Within ML-r²SCAN, As2 Ba2 Ge1 (Cmce, No. 64) is found to have a mean imaginary part of the interband dielectric function from 800 to 2500 nm of 7.
Ga2 Ge5 Mg1 Ti4 (I-4m2, No. 119) was studied in ML-r²SCAN, where its mean imaginary part of the interband dielectric function from 800 to 2500 nm equals 31.
Ca1 Ge2 S3 Te1 (Immm, No. 71) was studied in ML-r²SCAN, where its mean imaginary part of the interband dielectric function from 800 to 2500 nm equals 8.
Mg5Cu6In (Immm) was studied in ML-r²SCAN, where its mean imaginary part of the interband dielectric function from 800 to 2500 nm equals 25.
Within ML-r²SCAN, BaAu2InZn (P4/nmm) is found to have a mean imaginary part of the interband dielectric function from 800 to 2500 nm of 38.
Within ML-r²SCAN, As5 Pt6 Ta1 (Cmmm, No. 65) is found to have a mean imaginary part of the interband dielectric function from 800 to 2500 nm of 42.
Au2 Bi1 Ge1 Sc4 (R-3m, No. 166) was studied in ML-r²SCAN, where its mean imaginary part of the interband dielectric function from 800 to 2500 nm equals 25.
Pd7Cd (Cm) was studied in ML-r²SCAN, where its mean imaginary part of the interband dielectric function from 800 to 2500 nm equals 47.
Within ML-r²SCAN, Ni1 Ta2 (I4/mcm, No. 140) is found to have a mean imaginary part of the interband dielectric function from 800 to 2500 nm of 51.
Within ML-r²SCAN, Ca2MgInSn3 (Cmmm) is found to have a mean imaginary part of the interband dielectric function from 800 to 2500 nm of 43.
Within ML-r²SCAN, As1 Pd1 Tm2 (P2_1/m, No. 11) is found to have a mean imaginary part of the interband dielectric function from 800 to 2500 nm of 15.
Au2 Bi1 Cu4 Y3 Zn5 (R-3m, No. 166) was studied in ML-r²SCAN, where its mean imaginary part of the interband dielectric function from 800 to 2500 nm equals 46.